TiN(100) on top of Ba2OTe(001) / ML-r2SCAN+rVV10 (remark: this method failed a lab check) / interfacial work of separation: 0.49 J m⁻²
Lu1 O6 Sr2 Ta1 (space group I4/m) / ML-r2SCAN (remark: without LO-TO splitting) / maximum zone-center phonon frequency (no LO-TO splitting): 826 cm⁻¹
CuGaSe2(110) on a ScAlO3(100) substrate / ML-r2SCAN+rVV10 with HSE06 band edges / valence band offset E_v(film) − E_v(substrate): 3.35 eV
Sc2Te3(001) on top of ErNiSb(110) / ML-r2SCAN+rVV10 (remark: this method failed a lab check) / interfacial work of separation: 1.27 J m⁻²
amorphous SnSiMgOx (Sn:Si:Mg = 59:28:13) / ML-r2SCAN+rVV10 (remark: a learned potential made the glass) / Young's modulus (Y): 104 GPa
amorphous Ge–Si–Se–S (33 at.% Ge, 30 at.% Si, 29 at.% Se and 8 at.% S) / an ML model of a learned potential / ρ_mass: 3.81 g/cm³
C6H10N4O (space group P-1) / ML-r2SCAN+rVV10 / shear modulus: 6.8 GPa
C12H14Ca2NiO4 (space group C2/c) / ML-r2SCAN+rVV10 / formation enthalpy: -0.52 eV atom⁻¹
Al1 Bi1 Cl4 (space group R3) / ML-r2SCAN / formation enthalpy: -1.39 eV atom⁻¹
amorphous Ni–Ti–N (73 at.% Ni, 4 at.% Ti and 23 at.% N) / ML-r2SCAN (remark: a learned potential made the glass; the modulus is about 15% above a fully relaxed glass's) / Young's modulus (Y): 124 GPa
Y on a GaP(110) substrate / ML-r2SCAN / interface energy: -3.20 J m⁻²
Au1 Cu1 O10 Ta1 Ti2 Zr1 (space group Pnma) / ML-r2SCAN (remark: without LO-TO splitting) / maximum zone-center phonon frequency (no LO-TO splitting): 877 cm⁻¹
monolayer WS2 supported on VN(100) / ML-r2SCAN+rVV10 / unrelaxed interfacial cleavage energy: 0.57 J m⁻²
As4 Ge1 Hg1 In2 (space group I-4) / ML-HSE06 / predicted bandgap: 0.00 eV
monolayer WSi2N4 supported on TaS2 / ML-r2SCAN+rVV10 / unrelaxed interfacial cleavage energy: 0.33 J m⁻²
Cu2ZnSiTe4(001) on top of VS4(11-1) / ML-r2SCAN+rVV10 (remark: this method failed a lab check) / interfacial work of separation: 0.36 J m⁻²
Eu1 Mn2 Pd1(0001) (space group R-3m) / ML-RPBE / O adsorption energy (RPBE): -1.73 eV
Ag1 Ir1 O3 (space group Fd-3m) / ML-r2SCAN / predicted bandgap: 0.00 eV
AgNbO3/LaScxIn1−xO3 (x = 0.25) grown on BaSn0.5Ti0.5O3(001) / an ML model of a dielectric-dependent hybrid + spin-orbit coupling (remark: this method failed a lab check) / conduction band offset E_c(second layer) − E_c(first layer): 2.59 eV
BeS(111)B on a Rb2S5(001) substrate / ML-r2SCAN+rVV10 with HSE06 band edges / valence band offset E_v(film) − E_v(substrate): -0.26 eV
F-43m ZnSe(110) on P-6m2 InSe(0001) / ML-r2SCAN+rVV10 with HSE06 band edges / valence band offset E_v(film) − E_v(substrate): -0.49 eV
K1 Rb1 S1 (space group Pnma), Ba_Rb center / ML-HSE06 (remark: further charges may be stable) / trap level E_t − E_v (+/0): 3.36 eV
Ag2 Ga9 Sr3(101) (space group Immm) / ML-r2SCAN / r²SCAN adsorption energy of O: -1.13 eV
monolayer SnSe2 supported on Mg(0001) / ML-r2SCAN+rVV10 / unrelaxed interfacial cleavage energy: 6.53 J m⁻²
As1 Ca6 Co1 K1 O10 (space group P1) / ML-HSE06 / predicted bandgap: 3.82 eV
ZrPtGe(001)/cubic CuI(111)B, coincidence cell 4 / ML-r2SCAN+rVV10 with HSE06 band edges (remark: this method failed a lab check) / n-type Schottky barrier height: 1.60 eV
Fe3 Mn1(130) (space group Cmcm) / ML-r2SCAN / work function φ: 4.18 eV
amorphous SnWHfOx (Sn:W:Hf = 64:30:6) / ML-r2SCAN+rVV10 (remark: a learned potential made the glass) / Young's modulus (Y): 91 GPa
PbHfO3/NaNbO3 grown on SrTiO3(001) / an ML model of a dielectric-dependent hybrid + spin-orbit coupling (remark: this method failed a lab check) / conduction band offset E_c(second layer) − E_c(first layer): -0.60 eV
Ir host with As solute at T = 450 K / ML-r2SCAN / grain-boundary segregation free energy ΔG_seg: -1.16 eV
amorphous Al48Zr40Pt12 oxide / ML-r2SCAN+rVV10 (remark: a learned potential made the glass) / mass density ρ_m: 4.92 g/cm³
Ag1 P1 S1 (space group Pnma), Au_S center / ML-HSE06 (remark: further charges may be stable) / trap level E_t − E_v (+/0): 0.18 eV